Surrogate-model predictions

Within surrogate r2SCAN+rVV10, Fm-3m Co2FeAl(111) on Fm-3m PbTe(111) (remark: this method failed a lab check: work of separation) is found to have an interfacial work of separation of 2.2 J/m2.

P6_3/mmc Tl(10-10)/I4/mcm CuAl2(101) was studied in surrogate r2SCAN+rVV10, where its interfacial work of separation equals 1.2 J/m2.

I4_1/amd YSi2(103)/P4/mmm FePt(101) was studied in surrogate r2SCAN+rVV10, where its interfacial work of separation equals 3 J/m2.

Pnma ZrPtGe(001)/P6_3/mmc TaS2(0001) was studied in surrogate r2SCAN+rVV10, where its interfacial work of separation equals 1.4 J/m2.

P6_3/mmc NiSb(10-11)/P6/mmm YSi2(10-10) was studied in surrogate r2SCAN+rVV10, where its interfacial work of separation equals 2.6 J/m2.

Pm-3m AuZn(100)/P3_221 SiO2(01-11) was studied in surrogate r2SCAN+rVV10 (remark: this method failed a lab check: work of separation), where its interfacial work of separation equals 1.8 J/m2.

Pm-3m TaIr3(110)/I-42d ZnSiAs2(110) was studied in surrogate r2SCAN+rVV10 (remark: this method failed a lab check: work of separation), where its interfacial work of separation equals 3.7 J/m2.

Within surrogate r2SCAN+rVV10, R-3m RbSmO2(10-14)/Fd-3m Si(110) is found to have an interfacial work of separation of 1 J/m2.

Within surrogate r2SCAN+rVV10, R-3m LiPb(11-20)/P3_121 AlPO4(0001) (remark: this method failed a lab check: work of separation) is found to have an interfacial work of separation of 1.2 J/m2.

Within surrogate r2SCAN+rVV10, P-6m2 MoP(10-10)/C2/m Sc2Si2O7(010) (remark: this method failed a lab check: work of separation) is found to have an interfacial work of separation of 0.7 J/m2.

Within surrogate r2SCAN+rVV10, Pnnm Zr2Se(100)/P4_2/mnm TiO2(110) (remark: this method failed a lab check: work of separation) is found to have an interfacial work of separation of 1.2 J/m2.

Pm-3m AuZn(110)/P2_1/m HfSe3(001) was studied in surrogate r2SCAN+rVV10 (remark: this method failed a lab check: work of separation), where its interfacial work of separation equals 0.7 J/m2.

Within surrogate r2SCAN+rVV10, P42/mnm Ti2N(110) on P4/mmm TiAlN2(001) [rock salt (100)] is found to have an interfacial work of separation of 3.6 J/m2.

Fm-3m ZrB12(110)/P6_3/mmc Ti3AlC2(0001) was studied in surrogate r2SCAN+rVV10, where its interfacial work of separation equals 5.3 J/m2.

Pm-3m TmIn3(100)/Fm-3m TbAs(100) was studied in surrogate r2SCAN+rVV10, where its interfacial work of separation equals 1.4 J/m2.

Within surrogate r2SCAN+rVV10, Pm-3m NbRh3(100)/Fm-3m HoS(100) is found to have an interfacial work of separation of 3.1 J/m2.